Estimates, from a fitted model

# ML-estimated band gap [eV]; ML-estimated dielectric constant; ML-estimated Debye θ [K]
Li₂PtP₃ (P6₃/mmc, #194) is 0.65, 16.7, 344
Sn₀.₉Si₀.₁Te (R3m, #160) is 0.43, 107, 182
Si₃Te₂S₄ is 2.6, 6.5, 179
Y₂Mo₂.₇₆S₀.₂₄O₁₂ is 3.6, 9.6, 340
Zr₀.₇₅Ti₀.₂₅S₃ is 1.6, 11.4, 305
NaMnGeSe₄ is 1.9, 10.2, 180
K₂PdSe₂ (Immm, #71) is 1.4, 9.5, 201
Ge₀.₉₇Sn₀.₀₃Se is 1.1, 24.5, 219
Be₀.₈₅Zn₀.₁₅O is 8.1, 8.2, 964
Mg₀.₁₂Zn₀.₈₈O is 3.5, 7.9, 434
VIrSe₄ is 0.55, 18.6, 211
AgOsSO is 0.73, 16.1, 208
NiO₂(SN)₂ (C2/m, #12) is 2.4, 6.0, 305
KInS2O6 is 4.8, 7.7, 279
Tl₀.₉K₀.₁YbSe₂ (R3̄m, #166) is 1.2, 20.9, 165
Se5.82Te0.18H17O11N2Sb3 is 2.9, 7.8, 219
Tl₄V₂ReSeS₁₂ is 1.2, 16.1, 168
Tl₆Hg₃SiSe₁₄ is 1.4, 27.1, 127
Eu₂SiS₅ is 1.9, 12.5, 271
BiAuS₃ is 0.9, 32.7, 169
Pnma Bi0.63Sb1.37Se3 is 0.9, 93, 172
Cd₃Ag₂Se₄O₁₂ is 3.9, 9.3, 241
YBS3 is 2.9, 12.7, 352
Ge₃Bi₁.₉₄Sb₀.₀₆Se₆ is 0.61, 82, 190